Estimated by a model fitted to DFT

{"compound": "film of Ru₄Si₃(001) on Ru₂Si(100)", "method": "surrogate r2SCAN+rVV10", "interfacial work of separation [J/m^2]": 5}
{"compound": "Tl(0001) on YVO4(100) (zircon structure)", "method": "surrogate r2SCAN+rVV10", "remark": "this method failed a lab check: a work of adhesion's change between two substrates", "interfacial work of separation [J/m^2]": 0.5}